Estimated by a model fitted to DFT

formula, system, method, association energy (positive = bound) for neutral defects [eV]
m-hafnium dioxide, Ni–Zr defect pair (Ni_i–Zr_Hf), ML-predicted HSE06, 0.11